These calculated values have been blurred a little, so none is exact.

Checked the approximate r²SCAN conduction band offset (GaAs less Ge) for the GaAs-on-Ge(001) heterojunction and got -0.17 eV.
For the AlAs-on-GaAs(001) heterointerface, we find the approximate r²SCAN conduction band offset (AlAs less GaAs) to be about 0.40 eV.
If you need the conduction band offset (In0.5Al0.5As less In0.5Ga0.5As) for the In₀.₅Al₀.₅As-on-In₀.₅Ga₀.₅As(001) heterointerface, approximate r²SCAN gives about 0.53 eV.
Our approximate HSE estimate of the conduction band offset (In0.5Ga0.5As less InP) for the In₀.₅Ga₀.₅As-on-InP(001) heterointerface is -0.44 eV.
Density functional theory with approximate r²SCAN puts the conduction band offset (In0.25Ga0.75As less GaAs) for the In₀.₂₅Ga₀.₇₅As-on-GaAs(001) heterointerface at about -0.26 eV.
